- Ti$_3$Ru$_2$Ag [P4/mmm, no. 123]: ML-r²SCAN lowest plasmon 11.4 eV
- Sc$_2$PtIr$_3$ [R-3m, no. 166]: ML-r²SCAN lowest plasmon 13.0 eV
- Ca$_2$NbFeSb$_2$ [P-6m2, no. 187]: ML-r2SCAN+rVV10 lowest plasmon 14.8 eV
- Pd3AuC [Cmcm]: ML-r²SCAN lowest plasmon 18.7 eV